Estimates, from a fitted model

Columns: ML-estimated average volume per atom [Å³]; ML-estimated Young's modulus [gigapascals]
GdPdP, 18.80 132
rhombohedral RbAg3Cl4 [R-3c], 25.7 17.6
BaSr4Ni2N4, 21.6 71
BaC2LaO7Rb, 15.03 65
B17H17O2, 9.67 16.5
monoclinic CsK2Ag3S5 [C2/m], 26.4 28.7
Te3H2, 23.5 22.1
KLuTe2, 34.1 47.1